These calculated values have been blurred a little, so none is exact

La_{Hf}-Ta_{Hf} in ferroelectric orthorhombic hafnium oxide was studied in approximate HSE06, where its association energy (energy cost of separating the pair) for La_{Hf}^0 + Ta_{Hf}^+1 -> (La_{Hf}-Ta_{Hf})^+1 equals 0.52 eV. Within approximate HSE06, F_{O}-Zr_{Al} in α-alumina (R-3c) (remark: some electrons of F_O–Zr_Al(-3) may be the host's own) is found to have an association energy (energy cost of separating the pair) for F_{O}^-1 + Zr_{Al}^-1 + e⁻ -> (F_{O}-Zr_{Al})^-3 of 2.51 eV. Within approximate HSE06, C_{Si}-Li_{i} in Si (silicon) is found to have an association energy (energy cost of separating the pair) for C_{Si}^0 + Li_{i}^+1 -> (C_{Si}-Li_{i})^+1 of 0.07 eV.